These notes report only estimates from a machine-learned model of what the named methods would give, not calculations or measurements. Some random noise has been added.

With the ML-r2SCAN+rVV10 functional, the work of separation after relaxation for W(110) in contact with B-ended HfB2(0001) (aluminium diboride structure) across an interface containing S at a coverage of 0.42 ML (remark: this method has passed no lab check, and failed one on pairs that react) works out to about 0.50 J/m2.
Entry for Al-ended Ti2AlC(0001) (211 MAX structure) covered first with H at a dose of 5.5e14 cm^-2 and then with Pb(111) (remark: this method has passed no lab check, and failed one on pairs that react): ML-r2SCAN+rVV10 film-substrate work of separation (including relaxation, with the impurity remaining on the surface where it is more stable) = 1.1 J/m².
The ML-r2SCAN data give the relaxed work of separation for the CuPd(110)/delafossite-type PdCoO2(01-12) interface with F at 5.8 atoms per nm² (remark: not checked against measurements) as 0.98 J/m².
In ML-r2SCAN+rVV10, the impurity-modified work of separation associated with a film of Pb(111) on B-ended aluminium diboride-type TaB2(0001) with O at 12.1 atoms per nm² at the interface (remark: this method has passed no lab check, and failed one on pairs that react) is 1.19 J/m².
The relaxed film-substrate work of separation obtained with ML-r2SCAN+rVV10 for an overlayer of K(110) on tungsten carbide-type MoC(10-11) with 10.8 atoms/nm² of C at the buried interface (remark: this method has passed no lab check, and failed one on pairs that react) is 1.2 J/m2.
System: an interface holding 9.7 atoms of N per square nanometre between Al(001) and cubic perovskite-type SrVO3(110) (remark: this method has passed no lab check, and failed one on pairs that react); functional: ML-r2SCAN+rVV10; relaxed work of adhesion: 1.97 J/m2.
Property: relaxed interfacial work of separation; system: RuAl(110) on LaScO3(001) (orthorhombic perovskite structure) with an amount of H equivalent to 1/3 ML where the two meet (remark: not checked against measurements); ML-r2SCAN value: 1.31 J/m2.
For reference, the ML-r2SCAN work of separation (relaxed separated slabs minus the joined interface, per unit area, with the impurity on its preferred side) for the Ag(111)/ruthenium diboride-type OsB2(210) boundary decorated with 2.5 B atoms per square nanometre (remark: not checked against measurements) is 1.64 J/m2.
ML-r2SCAN puts the work of adhesion (energy per area to part the interface into relaxed surfaces, leaving the impurity where the energy is lower) for TiN(001) on NiSi2(110) (fluorite structure) with 1/4 ML of N trapped beneath the film (remark: not checked against measurements) at 1.0 J/m2.
[ML-r2SCAN+rVV10] The impurity-modified work of separation for Ru(0001) in contact with tugarinovite-type MoO2(010) across an interface containing F at an areal density of 9.9 nm^-2 (remark: this method has passed no lab check, and failed one on pairs that react) is 1.7 J/m2.
With exchange and correlation described by ML-r2SCAN+rVV10, the separation energy per unit area (after relaxation, impurity kept on the side that minimizes the energy) for the interface between Rh(001) and 4H-type SiC(10-10) containing an amount of H equivalent to 1/2 ML (remark: this method failed its lab check) is 2.0 J/m2.
Applied to Pd(111) in contact with tugarinovite-type MoO2(100) across an interface containing Cl at an areal density of 4.9 nm^-2 (remark: not checked against measurements), ML-r2SCAN gives the relaxed separation work (lower of the values for leaving the impurity on the film or on the substrate) as about 0.66 J/m2.
If ML-r2SCAN+rVV10 is used for the Os(0001)/Pt-ended delafossite-type PtCoO2(0001) stack with 10.4 atoms of H per square nanometre between the layers (remark: this method has passed no lab check, and failed one on pairs that react), the resulting relaxed work of separation (cost per unit area of detaching the film, with the impurity on the more favourable face) is 3.01 J/m².
The ML-r2SCAN result for the relaxed film-substrate work of separation of an interface holding 0.45 ML of F between Al3Sc(111) and ZrC(001) (rock salt structure) (remark: not checked against measurements) is 1.03 J/m².
ML-r2SCAN+rVV10 predicts the relaxed work of adhesion for Pd(001)/rock salt-type TiN(001) with 12.6 atoms of Cl per square nanometre between film and substrate (remark: this method has passed no lab check, and failed one on pairs that react) to be 2.14 J/m².
Question: For Ti(0001) deposited over Mn at 0.60 monolayer coverage on HfC(001) (rock salt structure) (remark: this method has passed no lab check, and failed one on pairs that react), what is the interfacial work of separation in ML-r2SCAN+rVV10? Answer: 4.3 J/m².
